Bi<sub>2</sub>Fe<sub>8</sub>O<sub>15</sub> in P2<sub>1</sub> by ML-DFT-r2SCAN (remark: without LO-TO splitting) → maximum zone-center phonon frequency (no LO-TO splitting) 766 cm⁻¹
LaHf7Ag4P16 in Cmmm by ML-DFT-r2SCAN (remark: without LO-TO splitting) → maximum zone-center phonon frequency (no LO-TO splitting) 391 cm⁻¹
BiSbO<sub>3</sub> in Cc by ML-r²SCAN+D4 (remark: without LO-TO splitting) → maximum zone-center phonon frequency (no LO-TO splitting) 686 cm⁻¹
NH4TcO4 in I41/a by ML-r²SCAN+rVV10 (remark: without LO-TO splitting) → maximum zone-center phonon frequency (no LO-TO splitting) 3471 cm⁻¹
ScTl<sub>2</sub>CrGe<sub>2</sub>Se<sub>2</sub>S<sub>6</sub> in P2<sub>1</sub>/m by ML-r²SCAN+rVV10 (remark: without LO-TO splitting) → maximum zone-center phonon frequency (no LO-TO splitting) 405 cm⁻¹
ordered Al<sub>0.5</sub>In<sub>0.5</sub>F<sub>3</sub> in Pm-3n by ML-r²SCAN+U (remark: without LO-TO splitting) → maximum zone-center phonon frequency (no LO-TO splitting) 704 cm⁻¹
RhSbO3 in C2/m by ML-DFT-r2SCAN (remark: without LO-TO splitting) → maximum zone-center phonon frequency (no LO-TO splitting) 694 cm⁻¹
Bi7Ta3O18 in C2/c by ML-DFT-r2SCAN (remark: without LO-TO splitting) → maximum zone-center phonon frequency (no LO-TO splitting) 838 cm⁻¹
MgZnAl<sub>4</sub>S<sub>8</sub> in Fmm2 by ML-DFT-r2SCAN (remark: without LO-TO splitting) → maximum zone-center phonon frequency (no LO-TO splitting) 498 cm⁻¹
TlVMoO<sub>6</sub> in P-1 by ML-DFT-r2SCAN (remark: without LO-TO splitting) → maximum zone-center phonon frequency (no LO-TO splitting) 973 cm⁻¹
CaSm<sub>2</sub>PdO<sub>5</sub> in P4/mbm by ML-DFT-r2SCAN (remark: without LO-TO splitting) → maximum zone-center phonon frequency (no LO-TO splitting) 686 cm⁻¹
Ag<sub>3</sub>TaTe<sub>2</sub>S<sub>2</sub> in C2/c by ML-HSEsol (remark: without LO-TO splitting) → maximum zone-center phonon frequency (no LO-TO splitting) 410 cm⁻¹
hexagonal Sb3MnAlS7 in P6_3, #173 by ML-DFT-r2SCAN (remark: without LO-TO splitting) → maximum zone-center phonon frequency (no LO-TO splitting) 436 cm⁻¹
K<sub>3</sub>Ba<sub>5</sub>GeSb<sub>5</sub> in P-1 by ML-DFT-r2SCAN (remark: without LO-TO splitting) → maximum zone-center phonon frequency (no LO-TO splitting) 171 cm⁻¹
Sr<sub>8</sub>Cr<sub>7</sub>MoO<sub>32</sub> in P1 by ML-DFT-r2SCAN (remark: without LO-TO splitting) → maximum zone-center phonon frequency (no LO-TO splitting) 987 cm⁻¹
KAl<sub>5</sub>Se<sub>8</sub> in Cm by ML-DFT-r2SCAN (remark: without LO-TO splitting) → maximum zone-center phonon frequency (no LO-TO splitting) 434 cm⁻¹
K4Rb2Zr3Zn3Se12 in P-1 by ML-r²SCAN+rVV10 (remark: without LO-TO splitting) → maximum zone-center phonon frequency (no LO-TO splitting) 273 cm⁻¹
Al<sub>2</sub>Ge<sub>2</sub>O<sub>7</sub> in C2/c by ML-DFT-HSE06 (remark: without LO-TO splitting) → maximum zone-center phonon frequency (no LO-TO splitting) 1018 cm⁻¹
Sr3WO6 in P21/c by ML-DFT-r2SCAN (remark: without LO-TO splitting) → maximum zone-center phonon frequency (no LO-TO splitting) 792 cm⁻¹
LaNiSn in Pnma by ML-DFT-r2SCAN (remark: without LO-TO splitting) → maximum zone-center phonon frequency (no LO-TO splitting) 186 cm⁻¹
Be<sub>15</sub>FeS<sub>16</sub> in I-43m by ML-r²SCAN+rVV10 (remark: without LO-TO splitting) → maximum zone-center phonon frequency (no LO-TO splitting) 646 cm⁻¹
NaY<sub>2</sub>MgAgTe<sub>5</sub> in C2 by ML-r²SCAN+rVV10 (remark: without LO-TO splitting) → maximum zone-center phonon frequency (no LO-TO splitting) 212 cm⁻¹
Th<sub>3</sub>AlP in Cmcm by ML-DFT-r2SCAN (remark: without LO-TO splitting) → maximum zone-center phonon frequency (no LO-TO splitting) 305 cm⁻¹
AlCr<sub>3</sub>Sn<sub>4</sub>F<sub>17</sub> in Immm by ML-r²SCAN+U (remark: without LO-TO splitting) → maximum zone-center phonon frequency (no LO-TO splitting) 600 cm⁻¹
SrCr<sub>2</sub>F<sub>6</sub> in C2/m by ML-r²SCAN+U (remark: without LO-TO splitting) → maximum zone-center phonon frequency (no LO-TO splitting) 507 cm⁻¹
CaNb<sub>2</sub>CdO<sub>7</sub> in Fd-3m by ML-r²SCANh (remark: without LO-TO splitting) → maximum zone-center phonon frequency (no LO-TO splitting) 897 cm⁻¹
Rb2TeHO in P1 by ML-r²SCAN+rVV10 (remark: without LO-TO splitting) → maximum zone-center phonon frequency (no LO-TO splitting) 3206 cm⁻¹
Mg<sub>2</sub>FeCr<sub>3</sub>O<sub>8</sub> in R-3m by ML-r²SCAN+U (remark: without LO-TO splitting) → maximum zone-center phonon frequency (no LO-TO splitting) 679 cm⁻¹
K<sub>4</sub>Hf<sub>3</sub>NbCu<sub>3</sub>Sb<sub>12</sub>As in Cmcm by ML-DFT-r2SCAN (remark: without LO-TO splitting) → maximum zone-center phonon frequency (no LO-TO splitting) 227 cm⁻¹
Sr<sub>9</sub>Cr<sub>5</sub>O<sub>18</sub> in Cmc2<sub>1</sub> by ML-r²SCAN+U (remark: without LO-TO splitting) → maximum zone-center phonon frequency (no LO-TO splitting) 765 cm⁻¹
Bi2NiTiO6 in P1 by ML-DFT-r2SCAN (remark: without LO-TO splitting) → maximum zone-center phonon frequency (no LO-TO splitting) 721 cm⁻¹
Nb<sub>3</sub>BrCl<sub>7</sub> in Cm by ML-DFT-HSE06 (remark: without LO-TO splitting) → maximum zone-center phonon frequency (no LO-TO splitting) 387 cm⁻¹